Output of a DFT surrogate for known or invented materials:

MgF₂ (101) with a CaO (100) overlayer; ML-r2SCAN+rVV10 with HSE06 band edges; valence band offset (CaO relative to MgF₂): 4.18 eV
MoGeSi(110) surface (I4mm); ML-r2SCAN; work function φ: 4.13 eV